Machine-learning estimates, not calculations

formula & space group & case & functional & pair binding energy at total charge +1 [eV] \\
\hline
4H-SiC & P63mc & 1NN complex of As at a site normally held by C with As occupying one Si site & ML-estimated HSE06 & -0.01 \\